Rough figures, taken from calculations and perturbed at random

Calculations on substitutional Mg on the Hf site with Sr at a site normally held by Hf as its nearest neighbour in m-HfO2 with approximate HSE06 (remark: the host may rearrange around Mg_Hf–Sr_Hf(0); the host may rearrange around Sr_Hf(0)) yield an association energy for Mg_Hf(0) + Sr_Hf(0) → Mg_Hf–Sr_Hf(0) of 1.1 eV.